A fitted model's guesses for real and hypothetical materials (not first-principles results)

| compound | space group | theory | electron effective mass m* [m0] |
|---|---|---|---|
| ZnCdCoNiO₆ | P2₁ | ML-r2SCAN+U | 3.2 |
| La₂NSeF | C2/m | ML-DFT (r2SCAN) | 1.30 |
| Ba₆Mg₄Sn₅O₂₀ | I4/mmm | ML-r2SCAN, without spin-orbit coupling, over all directions | 0.35 |
| CsRbSiO₃ | C2/m | ML-DFT (r2SCAN) | 0.44 |